compound, symmetry, theory, minimum plasma frequency [eV]
MnZnSn, Cmcm, ML-r²SCAN, 2.9
La4MgZn2Al, R-3m, ML-r²SCAN, 2.8